face-centered cubic Au (110)/cubic Xe (110) | ML-r²SCAN+rVV10 (remark: this method failed a lab check) | ideal work of separation: 0.27 J/m^2
tetragonal NbRu (101)/cubic ScNiSb (110), coincidence cell 2 | ML-r²SCAN+rVV10 (remark: this method failed a lab check) | ideal work of separation: 3.21 J/m^2
hexagonal Ru₇B₃ (112̄0)/tetragonal ZnF₂ (100) | ML-r²SCAN+rVV10 (remark: this method failed a lab check) | ideal work of separation: 1.17 J/m^2
P42/mnm NiF2(100) on Cmcm SnSe(010) | ML-r²SCAN+rVV10 (remark: this method failed a lab check) | ideal work of separation: 0.35 J/m^2
trigonal BaMg₂As₂ (101̄1)/cubic BaO (100) | ML-r²SCAN+rVV10 (remark: this method failed a lab check) | ideal work of separation: 0.83 J/m^2
Pm-3m ZrIr3(100) on Pm-3m YZn(110) | ML-r²SCAN+rVV10 (remark: this method failed a lab check) | ideal work of separation: 4.70 J/m^2
orthorhombic InBr (010)/cubic RbH (110), coincidence cell 3 | ML-r²SCAN+rVV10 (remark: this method failed a lab check) | ideal work of separation: 0.50 J/m^2
tetragonal Ga₂AsP (112) [zincblende (110)]/tetragonal Ga₂AsP (001) [zincblende (100)] | ML-r²SCAN+rVV10 (remark: this method failed a lab check) | ideal work of separation: 1.28 J/m^2
C11b TaNi₂ (112)/orthorhombic YSi (010) | ML-r²SCAN+rVV10 (remark: this method failed a lab check) | ideal work of separation: 3.42 J/m^2
Cmcm BaZnOS(011) on P41212 TeO2(110) | ML-r²SCAN+rVV10 (remark: this method failed a lab check) | ideal work of separation: 0.95 J/m^2
cubic BAs (110)/emplectite BiCuS₂ (001) | ML-r²SCAN+rVV10 (remark: this method failed a lab check) | ideal work of separation: 0.80 J/m^2
zircon-type ZrSiO₄ (110)/monoclinic As₂Se₃ (010) | ML-r²SCAN+rVV10 (remark: this method failed a lab check) | ideal work of separation: 0.31 J/m^2
I4/mmm In(101) on R-3c Al2O3(01-12) | ML-r²SCAN+rVV10 (remark: this method failed a lab check) | ideal work of separation: 0.61 J/m^2
I4/mmm Rb2CaH4(001) on F-43m InP(100), fit 2 | ML-r²SCAN+rVV10 (remark: this method failed a lab check) | ideal work of separation: 0.77 J/m^2
rhombohedral BiAlO₃ (112̄0)/cubic NaF (100) | ML-r²SCAN+rVV10 (remark: this method failed a lab check) | ideal work of separation: 0.62 J/m^2
hexagonal TaB₂ (101̄2)/tetragonal GeO₂ (110), coincidence cell 2 | ML-r²SCAN+rVV10 (remark: this method failed a lab check) | ideal work of separation: 2.21 J/m^2
4H SiC(0001)B on Fm-3m CdO(100) | ML-r²SCAN+rVV10 (remark: this method failed a lab check) | ideal work of separation: 2.70 J/m^2
orthorhombic RuP₂ (101)/cubic SrTiO₃ (110) | ML-r²SCAN+rVV10 (remark: this method failed a lab check) | ideal work of separation: 1.31 J/m^2
tetragonal CdZnTe₂ (100) [zincblende (110)]/cubic AgSbF₆ (100) | ML-r²SCAN+rVV10 (remark: this method failed a lab check) | ideal work of separation: 0.44 J/m^2
Pm-3m ScRh3(100) on Immm CsO(011) | ML-r²SCAN+rVV10 (remark: this method failed a lab check) | ideal work of separation: 0.57 J/m^2
TiSi₂ (010) (Cmcm)/tetragonal TmOI (001), coincidence cell 2 | ML-r²SCAN+rVV10 (remark: this method failed a lab check) | ideal work of separation: 0.46 J/m^2
orthorhombic InS (101)/cubic SrO (100) | ML-r²SCAN+rVV10 (remark: this method failed a lab check) | ideal work of separation: 0.79 J/m^2
cubic BaZrO₃ (100)/monoclinic Gd₃BiO₃ (100) | ML-r²SCAN+rVV10 (remark: this method failed a lab check) | ideal work of separation: 1.68 J/m^2
cubic Li₂Se (111)/FeB-type TiB (101), coincidence cell 3 | ML-r²SCAN+rVV10 (remark: this method failed a lab check) | ideal work of separation: 1.36 J/m^2